Machine-learning estimates, not calculations

1. cubic Y2O3, Ga_Y substitutional defect adjacent to one Sr atom in place of a host Y atom: ML-HSE06 (remark: shallow levels aren't counted) +1/0 level, VBM-referenced 0.7 eV
2. monoclinic ZrO2, substitutional P on the O site in the first coordination shell of one Sr atom in place of a host Zr atom: ML-predicted HSE06 (remark: shallow levels aren't counted) transition level above valence band (-1/-3) 3.18 eV